Estimates for ideal, clean interfaces

| crystal | method | ideal work of separation (W$_{sep}$) [J m-2] |
|---|---|---|
| RbTbSe$_2$ (0001) (R$\bar{3}$m)/ZnTe (111)A (F$\bar{4}$3m) interface | ML-r2SCAN+rVV10 | 0.33 |
| Al (100) (Fm$\bar{3}$m)/Mo$_2$N (101) (I4$_1$/amd) interface | ML-r2SCAN+rVV10 | 4.42 |